Estimates, from a fitted model

Columns: ML-estimated room-temperature thermal conductivity [W/(m K)]; ML-estimated formation enthalpy [eV atom⁻¹]
Ba4Tb2Er2Ta2O15 is 1.6 -3.56
Cd6Eu3TbSb7 is 1.4 -0.66
Cd8Sn3Ge is 23 -0.01
KNa3O4Si is 1.6 -2.42
Pt0.8Sn0.2P2S6 is 5.3 -0.32
NbYb3O7 is 1.6 -3.53
Sc0.04Ga0.96N is 42 -0.76
Sm3Al5O12 is 8 -3.65
SmIn4P12 [Im-3] is 2.3 -0.36
Ba2TiAl2Se2S5 is 0.76 -1.78
SnCu2BaTe4 is 0.9 -0.64
YPIr is 6.9 -1.27
GaNaSe2 is 1.6 -1.02
Ta2K16N8O is 1.3 -0.51
Ir2Ca3O7 is 4.8 -2.15
Cr3Al3BaO13 is 3.2 -2.60
Ni2As is 14 -0.29
HgGd2S4 is 1.5 -1.73
cubic NbCu3Se0.3O3.7 [P-43m] is 1.5 -1.48
RbAlTe2 is 1.1 -0.97
MgCsSb is 2.3 -0.69
CoCrP3 is 11 -0.49
Hf3.71P0.29 is 12 -0.29
cubic Zn12Fe4Ce [Im-3] is 13 -0.12